# Neural-network predictions for known or invented materials (not simulated directly)

ML-r2SCAN+rVV10 predicts that a-SiBN:H (14 at.% Si, 59 at.% B, 19 at.% N and 8 at.% H, 2.615 g/cc) (remark: a learned potential made the glass; the potential biases the coordination) has a mean coordination of 4.7.
ML-r²SCAN gives tungsten-tantalum-nickel amorphous alloy (59 at.% W, 22 at.% Ta and 19 at.% Ni) (remark: a learned potential made the glass) a mean coordination of 12.7.
ML-r2SCAN+rVV10 gives amorphous silicon-arsenic-sulfur (23 at.% Si, 43 at.% As and 34 at.% S) (remark: a learned potential made the glass) a mean coordination of 2.9.
ML-r2SCAN+rVV10 predicts that amorphous silicon-carbon-oxygen-hydrogen (77 at.% Si, 9 at.% C, 4 at.% O and 10 at.% H, 2.484 g/cc) (remark: a learned potential made the glass; the potential biases the coordination) has a mean coordination of 3.9.
ML-r2SCAN+rVV10 predicts that amorphous germanium-selenium-sulfur (37 at.% Ge, 20 at.% Se and 43 at.% S) (remark: a learned potential made the glass) has a mean coordination of 2.7.
ML-r2SCAN+rVV10 predicts that amorphous As32K41Se27 (remark: a learned potential made the glass) has a mean coordination of 4.7.
ML-r2SCAN+rVV10 gives amorphous antimony-selenium-sulfur (9 at.% Sb, 37 at.% Se and 54 at.% S) (remark: a learned potential made the glass) a mean coordination of 2.1.
ML-r2SCAN+rVV10 predicts that amorphous tin-tellurium-sulfur (33 at.% Sn, 12 at.% Te and 55 at.% S) (remark: a learned potential made the glass) has a mean coordination of 3.1.
ML-r2SCAN+rVV10 predicts that amorphous Ge40Sb33Te27 (remark: a learned potential made the glass) has a mean coordination of 3.2.
ML-r2SCAN+rVV10 predicts that amorphous indium-antimony-tellurium (29 at.% In, 7 at.% Sb and 64 at.% Te) (remark: a learned potential made the glass) has a mean coordination of 3.2.
ML-r²SCAN predicts that amorphous Fe68Co22Ta7Si3 (remark: a learned potential made the glass) has a mean coordination of 12.8.
ML-r2SCAN+rVV10 gives amorphous gallium-germanium-arsenic-selenium (12 at.% Ga, 33 at.% Ge, 26 at.% As and 29 at.% Se) (remark: a learned potential made the glass) a mean coordination of 3.3.
ML-r2SCAN+rVV10 gives amorphous gallium-germanium-sulfur (31 at.% Ga, 17 at.% Ge and 52 at.% S) (remark: a learned potential made the glass) a mean coordination of 3.2.
ML-r2SCAN+rVV10 gives amorphous niobium-carbon-hydrogen (7 at.% Nb, 85 at.% C and 8 at.% H, 3.199 g/cc) (remark: a learned potential made the glass; the potential biases the coordination) a mean coordination of 3.9.
ML-r2SCAN+rVV10 predicts that amorphous zirconium-hydrogen (81 at.% Zr and 19 at.% H, 1.836 g/cc) (remark: a learned potential made the glass; the potential biases the coordination) has a mean coordination of 9.0.
ML-r²SCAN gives Fe5Zr3P2 amorphous alloy (remark: a learned potential made the glass) a mean coordination of 11.8.
ML-r2SCAN+rVV10 gives niobium-gallium-germanium amorphous alloy (65 at.% Nb, 31 at.% Ga and 4 at.% Ge) (remark: a learned potential made the glass) a mean coordination of 12.0.
ML-r²SCAN gives barium-tungsten-boron amorphous alloy (63 at.% Ba, 31 at.% W and 6 at.% B) (remark: a learned potential made the glass) a mean coordination of 10.3.
ML-r2SCAN+rVV10 gives amorphous nickel-carbon-nitrogen (61 at.% Ni, 28 at.% C and 11 at.% N, 2.530 g/cc) (remark: a learned potential made the glass; the potential biases the coordination) a mean coordination of 6.5.
ML-r²SCAN predicts that iron-niobium-phosphorus amorphous alloy (66 at.% Fe, 19 at.% Nb and 15 at.% P) (remark: a learned potential made the glass) has a mean coordination of 12.4.
ML-r²SCAN gives amorphous Co48Al25W8Zr19 (remark: a learned potential made the glass) a mean coordination of 12.3.
ML-r2SCAN+rVV10 gives iron-boron amorphous alloy (62 at.% Fe and 38 at.% B, 3.122 g/cc) (remark: a learned potential made the glass; the potential biases the coordination) a mean coordination of 9.3.
ML-r2SCAN+rVV10 gives amorphous B39Si37N24 at 2.229 g/cm³ (remark: a learned potential made the glass; the potential biases the coordination) a mean coordination of 3.8.
ML-r2SCAN+rVV10 predicts that amorphous niobium-indium-tellurium (31 at.% Nb, 20 at.% In and 49 at.% Te) (remark: a learned potential made the glass) has a mean coordination of 5.5.